Formula, Space group, Method, Work function φ [eV]
Ba₄Sc₂Cu₄Sb₉Pd₁₅ (130) surface, P4/m, ML-DFT-PBEsol, 3.85
Fe₃HfSi₂ (213̄0) surface, P6/mmm, ML-DFT (r2SCAN), 4.09